Estimates from a network trained on simulations for real and hypothetical materials (not calculations)

When interstitial As in BAs in F-43m is calculated with ML-DD-RSH-CAM (remark: further charges may be stable), the transition level above valence band (0/-1) is 1.12 eV.

We ran ML-r²SCAN on a learned potential's paths on interstitial Ni diffusion in Ni (path: the easiest) and found that its migration barrier is 0.13 eV.